Estimated by a model fitted to DFT

monoclinic HfO2, Na on Hf's site next to Sc on Hf's site / ML-estimated HSE06 (remark: shallow levels aren't counted) / transition level above valence band (0/-1): 0.88 eV